Estimates for ideal, clean interfaces

| compound | functional | remark | work of separation [J/m²] |
|---|---|---|---|
| P6/mmm LaZn5(0001) on R-3m PdCoO2(01-15) | ML-r²SCAN+rVV10 | - | 3 |
| film of NiAs(101̄0) (P6₃/mmc) on CdS(100) (F4̄3m) | ML-r²SCAN+rVV10 | this method failed a lab check: work of separation | 0.87 |
| P63/mmc Lu(10-10) on P213 RuSi(100) | ML-r²SCAN+rVV10 | this method failed a lab check: work of separation | 3.93 |
| P6/mmm SrAg5(0001) on Fm-3m Ir(111) | ML-r²SCAN+rVV10 | - | 3.16 |
| film of Sn(110) (I4₁/amd) on YN(100) (Fm3̄m) | ML-r²SCAN+rVV10 | this method failed a lab check: work of separation | 0.83 |
| film of Sm(0001) (P6₃/mmc) on TmIn₃(111) (Pm3̄m) | ML-r²SCAN+rVV10 | - | 2.21 |
| Fm-3m Co2FeGa(100) on Pm-3m TbHg(110) | ML-r²SCAN+rVV10 | - | 3.12 |
| film of Zr₂Si(101) (I4/mcm) on ScGe(111) (Cmcm) | ML-r²SCAN+rVV10 | - | 3.07 |